Estimates, from a fitted model

Columns: ML-estimated heat of formation [eV/at.]; ML-estimated melting point [K]; ML-estimated total thermal conductivity [W/(m K)]
Lu2Si2Bi3B3O16 = -2.61, 1491, 1.83
CsH2IO = -1.28, 562, 0.80
Ni6In11Ce5 = -0.51, 1312, 10.0
MgSnF6 = -3.20, 1222, 6.3
H11PbBr3N1.95Cl0.05O6 = -0.66, 434, 0.74
F3Cs = -1.53, 437, 0.74
Bi2K3Br9 = -1.29, 778, 0.331
SnGd12O20 = -3.63, 2352, 2.79
Rh3Mn = -0.20, 1962, 47.8
OsF2O = -1.43, 992, 12.1
Ho2Mg3Ge3 = -0.65, 1715, 14.6
BiP = -0.02, 775, 7.7
CsF4Tm = -3.96, 1212, 1.71
FeV2 (I4/mmm, No. 139) = -0.12, 1856, 36.5
Cs2SO3 = -1.94, 950, 0.91
Si22Mo = -0.01, 1411, 20.7